Calculated results with some random noise added

{"compound": "zinc-blende TeZn", "space_group": "F-43m, no. 216", "system": "Au(i) diffusion, 1- charge state", "method": "approximate r²SCAN", "ΔE_m for 3D migration [eV]": 0.47}
{"compound": "zinc-blende BN", "space_group": "F-43m, no. 216", "system": "Na(i) diffusion, 1+ charge state", "method": "approximate HSE", "ΔE_m for 3D migration [eV]": 1.67}
{"compound": "LiTaO3", "space_group": "R3c", "system": "As migration by the interstitial mechanism, rhombohedral, charge +5", "method": "approximate r²SCAN", "remark": "The lowest form's or the saddle's largest moves, in the smaller cell and then in HSE06, add up to over 0.8 Å, so HSE06's value is less sure", "ΔE_m for 3D migration [eV]": 3.2}
{"compound": "rock-salt CTi", "space_group": "Fm-3m, no. 225", "system": "diffusion of C-site B via C vacancies", "method": "approximate r²SCAN", "ΔE_m for 3D migration [eV]": 2.03}
{"compound": "zircon-type HfO4Si", "space_group": "I41/amd, no. 141", "system": "F(i) diffusion, 1- charge state", "method": "approximate HSE", "migration energy barrier along the [0 0 1] direction [eV]": 0.29}
{"compound": "α-quartz GeO2", "space_group": "P3121, no. 152", "system": "Zr(i) diffusion, 2+ charge state", "method": "approximate r²SCAN", "remark": "At the highest saddle the closed shell isn't the lowest electronic state", "migration energy barrier along the [0 0 1] direction [eV]": 2.87}
{"compound": "BeO", "space_group": "P63mc", "system": "In migration by the vacancy mechanism, wurtzite, on Be's site, paired with a vacancy of Be, charge -1", "method": "approximate r²SCAN", "migration barrier within the (0 0 1) plane [eV]": 1.94}
{"compound": "zinc-blende GaP", "space_group": "F-43m, no. 216", "system": "diffusion of Ga-site Zn via Ga vacancies, 4- charge state", "method": "approximate r²SCAN", "remark": "The guest and the vacancy have formal charges of one sign, so they may repel, and be kept together only by the definition", "ΔE_m for 3D migration [eV]": 2.02}
{"compound": "BAs", "space_group": "F-43m", "system": "Ca migration by the interstitial mechanism, zinc-blende, charge +2", "method": "approximate r²SCAN", "ΔE_m for 3D migration [eV]": 1.84}
{"compound": "ordered crystalline GaInO4Zn", "space_group": "P2/m, no. 10", "system": "As(i) diffusion, 3+ charge state", "method": "approximate r²SCAN", "migration energy barrier along the [0 1 0] direction [eV]": 1.46}
{"compound": "ordered zinc-blende In0.5Ga0.5As", "space_group": "P-4m2, no. 115", "system": "Sn(i) diffusion, 2+ charge state", "method": "approximate r²SCAN", "remark": "In r2SCAN a form with the displaced host atom further from the guest, or the host further rearranged, lies up to 0.1 eV below the lowest compact form", "migration barrier within the (0 0 1) plane [eV]": 0.57}
{"compound": "zinc-blende SZn", "space_group": "F-43m, no. 216", "system": "Sb(i) diffusion, 1+ charge state", "method": "approximate r²SCAN", "ΔE_m for 3D migration [eV]": 1.22}
{"compound": "wurtzite GaN", "space_group": "P63mc, no. 186", "system": "diffusion of Ga-site Ca via Ga vacancies, 4- charge state", "method": "approximate r²SCAN", "remark": "The guest and the vacancy have formal charges of one sign, so they may repel, and be kept together only by the definition", "migration barrier within the (0 0 1) plane [eV]": 2.44}
{"compound": "garnet Al5O12Y3", "space_group": "Ia-3d, no. 230", "system": "Mg(i) diffusion, 2+ charge state", "method": "approximate r²SCAN", "ΔE_m for 3D migration [eV]": 1.46}
{"compound": "rutile O2Ti", "space_group": "P42/mnm, no. 136", "system": "B(i) diffusion, 3+ charge state", "method": "approximate r²SCAN", "migration energy barrier along the [0 0 1] direction [eV]": 0.51}
{"compound": "HfZrO4", "space_group": "Pc", "system": "Mn migration by the interstitial mechanism, ordered ferroelectric, charge +3, unpaired electrons: 4", "method": "approximate r²SCAN", "migration energy barrier along the [1 0 0] direction [eV]": 2.29}
{"compound": "ZrO2", "space_group": "P21/c", "system": "C migration by the interstitial mechanism, monoclinic, charge -2", "method": "approximate HSE", "migration barrier within the (1 0 0) plane [eV]": 1.97}
{"compound": "diamond-cubic Si", "space_group": "Fd-3m, no. 227", "system": "Ta(i) diffusion, 1+ charge state, unpaired electrons: 2", "method": "approximate r²SCAN", "ΔE_m for 3D migration [eV]": 2.15}
{"compound": "Ga2O3", "space_group": "C2/m", "system": "N migration by the vacancy mechanism, β-phase, on O's site, paired with a vacancy of O, charge +1", "method": "approximate HSE", "migration energy barrier along the [0 1 0] direction [eV]": 2.56}
{"compound": "Ge", "space_group": "Fd-3m", "system": "N migration by the interstitial mechanism, diamond-cubic, charge -1", "method": "approximate r²SCAN", "remark": "At the lowest form or the saddle a carrier is only weakly bound, and spreads over much of the supercell", "ΔE_m for 3D migration [eV]": 1.08}
{"compound": "wurtzite OZn", "space_group": "P63mc, no. 186", "system": "diffusion of Zn-site Si via Zn vacancies, neutral charge state", "method": "approximate r²SCAN", "migration barrier within the (0 0 1) plane [eV]": 2.32}
{"compound": "fluorite-type CaF2", "space_group": "Fm-3m, no. 225", "system": "C(i) diffusion, 2- charge state, unpaired electrons: 2", "method": "approximate r²SCAN", "remark": "In r2SCAN a form with the displaced host atom further from the guest, or the host further rearranged, lies up to 0.3 eV below the lowest compact form", "migration barrier within the (1 1 1) plane [eV]": 0.23}
{"compound": "bulk 2H-S2W", "space_group": "P63/mmc, no. 194", "system": "interstitial vanadium diffusion, 2+ charge state, unpaired electrons: 3", "method": "approximate r²SCAN", "remark": "r2SCAN's barrier changed by -0.15 eV from the smaller supercell to the larger, so it may not be converged in the cell's size", "migration barrier within the (0 0 1) plane [eV]": 1.61}
{"compound": "zircon-type O4SiZr", "space_group": "I41/amd, no. 141", "system": "Ti(i) diffusion, 4+ charge state", "method": "approximate r²SCAN", "remark": "In r2SCAN a form with the displaced host atom further from the guest, or the host further rearranged, lies up to 0.6 eV below the lowest compact form", "migration energy barrier along the [0 0 1] direction [eV]": 0.48}